Machine-learning estimates, not calculations

[ML-predicted HSE] beta-Ga₂O₃, C_O–Y_Ga center: binding energy (positive if they attract) (Fermi level at the host's own trapped hole's level) = -0.73 eV
[estimated HSE] 3C-SiC (F-43m), Mg on C's site next to interstitial O: binding energy (positive if they attract) (Mg_C(-1) + O_i(0) → Mg_C–O_i(-1)) = 1.35 eV
[ML-estimated HSE] cuprite (Cu₂O), titanium-on-copper substitution next to a vanadium interstitial: binding energy (positive if they attract) (Ti_Cu(+1) + vanadium_i(+2) → Ti_Cu–vanadium_i(+3)) = -0.94 eV
[surrogate HSE] cubic MgO (Fm3̄m), Te_O–Zn_Mg center: binding energy (positive if they attract) (Te_O(+1) + Zn_Mg(0) → Te_O–Zn_Mg(+1)) = 0.93 eV
[estimated HSE] cubic Y2O3 (Ia-3), Zn on Y's site next to interstitial Cu: binding energy (positive if they attract) (Fermi level at mid-gap) = 1.03 eV
[ML-predicted HSE] zincblende AsGa, Na_Ga–Feᵢ center: binding energy (positive if they attract) (Na_Ga(-1) + Fe_i(+1) → Na_Ga–Fe_i(0)) = 0.91 eV
[ML-predicted HSE] monoclinic HfO2 (P21/c), Lu on Hf's site next to interstitial K: binding energy (positive if they attract) (Lu_Hf(0) + K_i(+1) → Lu_Hf–K_i(+1)) = 0.18 eV
[ML-estimated HSE] alpha-Al₂O₃, Fe_Al–Y_Al center: binding energy (positive if they attract) (Fermi level at the valence band's top) = -0.14 eV
[ML-HSE] wurtzite AlN (P63mc), As on N's site next to S on N's site: binding energy (positive if they attract) (between neutral defects) = 0.08 eV
[surrogate HSE] α-GaN, Hf_Ga–Li_Ga center: binding energy (positive if they attract) (Hf_Ga(+1) + Li_Ga(-1) → Hf_Ga–Li_Ga(0)) = 0.75 eV
[ML-predicted HSE] bixbyite In₂O₃, Al_In–La_In center: binding energy (positive if they attract) (Fermi level at the conduction band's bottom) = 0.16 eV
[estimated HSE] molybdenite (MoS₂) (P6₃/mmc), Ag_Mo–V_S center: binding energy (positive if they attract) (Ag_Mo(-1) + v_S(0) → Ag_Mo–v_S(-1)) = 1.6 eV
[ML-HSE] monoclinic GaInO₄Zn (P2/m), B_In–V_Ga center, ordered alloy: binding energy (positive if they attract) (B_In(0) + v_Ga(-3) → B_In–v_Ga(-3)) = 0.31 eV
[ML-estimated HSE] CuAu-I ordered In₀.₅Ga₀.₅As (P4̄m2), Sb_Ga–Cuᵢ center, ordered alloy: binding energy (positive if they attract) (Sb_Ga(+2) + Cu_i(+1) → Sb_Ga–Cu_i(+3)) = -0.65 eV
[surrogate HSE] α-quartz O₂Si, Fᵢ–Oᵢ center: binding energy (positive if they attract) (Fermi level at mid-gap) = 0.91 eV
[ML-estimated HSE] monoclinic ordered Hf₀.₅Zr₀.₅O₂ (Pc), Y_Zr–Feᵢ center, ordered alloy: binding energy (positive if they attract) (Y_Zr(-1) + Fe_i(+4) → Y_Zr–Fe_i(+3)) = 0.87 eV
[ML-estimated HSE] zinc-blende InP (F-43m), Ag on In's site next to Zn on In's site: binding energy (positive if they attract) (between neutral defects) = 0.29 eV
[surrogate HSE] zincblende Si₀.₅Ge₀.₅, Ga_Ge–Naᵢ center, ordered alloy: binding energy (positive if they attract) (Fermi level at the conduction band's bottom) = 0.48 eV
[ML-predicted HSE] sphalerite-type CdTe, Ca_Cd–Na_Cd center: binding energy (positive if they attract) (Fermi level at the valence band's top) = -0.01 eV
[ML-estimated HSE] tetragonal O₃SrTi (I4/mcm), Lu_Ti–Mg_Ti center: binding energy (positive if they attract) (Lu_Ti(-1) + Mg_Ti(0) + h⁺ → Lu_Ti–Mg_Ti(0)) = 0.33 eV
[estimated HSE] rutile GeO₂, W_Ge–Nᵢ center: binding energy (positive if they attract) (W_Ge(+1) + N_i(0) → W_Ge–N_i(+1)) = 1.77 eV
[surrogate HSE] diamond cubic Si (Fd-3m), Ni on Si's site next to interstitial Mn: binding energy (positive if they attract) (Ni_Si(0) + Mn_i(+1) → Ni_Si–Mn_i(+1)) = 1.34 eV
[ML-HSE] monoclinic O₂Zr (P2₁/c), Be_Zr–Mnᵢ center: binding energy (positive if they attract) (Fermi level at the conduction band's bottom) = 0.49 eV